Surrogate-model predictions

ML-predicted HSE06 gives S at a site normally held by F directly beside the Ca vacancy in fluorite CaF2 (remark: shallow levels aren't counted) a ε(+3/+2) measured down from the conduction band edge of 7.34 eV.

surrogate HSE06 gives the O_As-Re_Ga complex in cubic GaAs a binding energy for all-neutral constituents of 0.83 eV.

ML-estimated HSE06 predicts that Ba on Zr's site next to Nb on Zr's site in m-ZrO2 (remark: shallow levels aren't counted) has a ε(+2/+1) − E_V of 0.54 eV.

estimated HSE06 gives Pt on the Si sublattice as a nearest neighbour of one Ag atom in place of a host Si atom in silicon (remark: shallow levels aren't counted) a transition level above valence band (+1/0) of 0.3 eV.

ML-predicted HSE06 predicts that O on N's site next to interstitial Mn in wurtzite AlN (remark: shallow levels aren't counted) has a +1/0 level relative to the VBM of 4.42 eV.

ML-HSE06 gives the W_Ga-Fe_i pair in wurtzite GaN a binding energy at E_F = the conduction band's bottom of 0.87 eV.

ML-estimated HSE06 predicts that Zn substituting for Si paired with an extra, interstitial O atom in low quartz (SiO2) has a binding energy of the neutral pair of 2.23 eV.

ML-predicted HSE06 predicts that Si at a C site beside a Mg atom occupying a Si site in 4H-SiC [P63mc] (remark: shallow levels aren't counted) has a -1/-2 thermodynamic level below the CBM of 0.97 eV.